Estimates, from a fitted model

# ML-estimated band gap E_g [eV]; ML-estimated Debye temperature [K]
Cs2VAgTe4 0.90 115
BaNdHoO4 4.80 368
Ca2NbFeO6 2.05 556
LuCl2.4Ti0.6 1.01 210
KBaCrO3 2.29 331
ordered SmI0.5Br0.5O 4.48 214
BaCe4S7 1.74 277
CrFe0.8Mg0.2O3 1.61 629